Throughout this document, values are a machine-learned model's estimates of what the named functional would produce, not calculations or measurements. Some random noise has been added.

For the Fe interstitial at the boundary between Si(111) and a film of IrGe (remark: an idealized interface), ML-estimated r2SCAN gives the best-site segregation energy as -0.99 eV.
Method: ML-estimated r2SCAN; property: dopant segregation energy; structure: the Sn_Si substitutional defect at the PtGe2/Si(110) interface (remark: an idealized interface); value: -0.8 eV.
Note that the ML-estimated r2SCAN interface segregation energy (referenced to the dopant inside the semiconductor, negative if the best interface site attracts it) for the amorphous Ta0.7Ga0.3O2.2/Si(001) interface with an extra Ti atom between lattice sites (remark: an idealized interface; a learned potential made the glass) is -2.72 eV.
The dopant segregation energy (positive if the dopant prefers the semiconductor interior to every interface site) obtained with ML-estimated r2SCAN for one Al atom in place of a host Si atom at the Mo/SiGe(110) interface (remark: an idealized interface) is -0.40 eV.
As for Zr at an interstitial site at the interface between YCu2 (relaxed from COD 2310298) and SiGe(001) (remark: an idealized interface), the best-site segregation energy with ML-estimated r2SCAN comes out at -2.7 eV.
The solute segregation energy (energy with the dopant at its preferred interface site less that with it in the semiconductor) for a substitutional Bi atom at the interface of Si(001) with an overlayer of Nb4N5 (relaxed from COD 1539323) (remark: an idealized interface), according to ML-estimated r2SCAN, is -1.1 eV.
The predicted segregation energy for As substituting for Si at an interface site in the Hf5Ge3 (Mn5Si3 type)/SiGe(110) stack (remark: an idealized interface), using ML-estimated r2SCAN, is -0.8 eV.
For an interstitial Fe atom at the interface of PtGe2 (CaCl2 type) on Si(110) (remark: an idealized interface), ML-estimated r2SCAN gives the interfacial segregation energy (energy at the preferred interface site, taking the semiconductor interior as zero) as -2.0 eV.
ML-estimated r2SCAN predicts the minimum segregation energy (interface minus semiconductor interior, at the most favourable site) for a single Zn atom replacing Si at the boundary between Si(001) and a film of NbN (remark: an idealized interface) to be -1.84 eV.
The dopant segregation energy (positive if the dopant prefers the semiconductor interior to every interface site) for the As-on-Ge substitution at the junction of Tl and Ge(001) (remark: an idealized interface), according to ML-estimated r2SCAN, is about -1.1 eV.
For reference, the ML-estimated r2SCAN best-site segregation energy for an interstitial H atom at the TiPt8 (relaxed from COD 1522696)/SiGe(110) interface (remark: an idealized interface) is about -0.9 eV.
ML-estimated r2SCAN segregation energy (minimum dopant energy over interface sites minus its energy within the semiconductor) for one Se atom in place of a host Si atom located at the Si(110)/NbGe2 (CrSi2 type) boundary (remark: an idealized interface): -2.8 eV.
The segregation energy per atom (most stable interface position minus a position inside the semiconductor) obtained with ML-estimated r2SCAN for As on the Si sublattice in the interfacial region of Y2In/Si(001) (remark: an idealized interface) is about -1.1 eV.
The value we adopt for the ML-estimated r2SCAN bulk-to-interface transfer energy (dopant energy at the best interface site minus that in the semiconductor) of YCu2 on Ge(001) with substitutional In on the Ge site at the interface (remark: an idealized interface) is -1.27 eV.
The energy of segregation (dopant at the optimal interface site minus dopant in the semiconductor) that ML-estimated r2SCAN assigns to Ag at an interstitial site at the interface of LaSi2 on Ge(001) (remark: an idealized interface) is about -2.86 eV.
